Q: What does ML-DFT (r2SCAN) give for wakefieldite-(Nd) (NdVO4)?
A: The static k value is 11.

Task: estimate the ML-r2SCAN+U, with HSE06's ε∞ result for tetragonal ZnMoO4 in I41/a.
Answer: static k value 16

Task: estimate the ML-DFT (r2SCAN) result for CsF in P63mc.
Answer: static k value 7

Q: What does ML-hybrid DFT (HSE06) give for trigonal GaNpO3 in P-31m?
A: The static k value is 18.

Q: What does ML-DFT (r2SCAN) give for tetragonal Ag2InBSe4 in I-4?
A: The static k value is 11.

Q: What does ML-r2SCAN and r2SCAN+rVV10 give for orthorhombic BaSr2AlP3 in Cmce?
A: The static k value is 17.

Q: What does ML-r2SCAN+U and HSE06 give for monoclinic BiMnAsO6 in C2?
A: The static k value is 25.

Task: estimate the ML-DFT (r2SCAN) result for SrP10 in Cmc21.
Answer: static k value 13

Q: What does ML-r2SCAN and r2SCAN+rVV10 give for monoclinic Na3MnRh2S6 in C2/m?
A: The static k value is 15.

Q: What does ML-r2SCAN+U and HSE06 give for orthorhombic Mn3V2O7 in Cmc21?
A: The static k value is 25.

Task: estimate the ML-DFT (r2SCAN) result for monoclinic Pb3(AsO4)2 in P21/c.
Answer: static k value 30

Task: estimate the ML-r2SCAN+U and HSE06 result for CaCuIrO5 in P-1.
Answer: static k value 21

Task: estimate the ML-DFT (r2SCAN) result for orthorhombic Cs2ReO3Cl3 in Pnma.
Answer: static k value 5.9

Q: What does ML-DFT (r2SCAN) give for monoclinic YScAl2Zn2O8 in Cc?
A: The static k value is 12.

Q: What does ML-DFT (r2SCAN) give for triclinic La4PaMo4O20 in P1?
A: The static k value is 18.

Task: estimate the ML-DFT (r2SCAN) result for monoclinic Sr3Ca3U2N8 in P2/m.
Answer: static k value 25